Mg16Al2Cr (Im-3m) by ML-DFT (r2SCAN) => mean linear thermal expansion at 300 K 20 ppm/K
triclinic GaPOS$_3$ (P1) by ML-hybrid DFT (HSE06) => estimated band gap 4.1 eV
Se$_{73}$Ge$_{22}$Ga$_5$ glass by ML-hybrid DFT (HSE06) (remark: a learned potential made the glass) => estimated gap without tail states 2.3 eV
interface between RhPb and Si(110), with segregated La by ML-r2SCAN with HSE06 band edges (remark: this method failed a lab check) => electron barrier 0.5 eV
KAsHSe3 (C2/m) by ML-r2SCAN+rVV10 => electron effective mass 0.3 electron masses
Rb3Al13S21 (Cm) by ML-hybrid DFT (HSE06) => formation energy -1.3 eV per atom
R-3m KErTe2(10-14) on R-3m CaGeP2(01-12) by ML-r2SCAN+rVV10 (remark: this method failed a lab check) => work of separation 0.6 J/m²
Tb8Al24CuAu (P21) by ML-DFT (r2SCAN) (remark: 4f levels left out) => estimated band gap 0.0 eV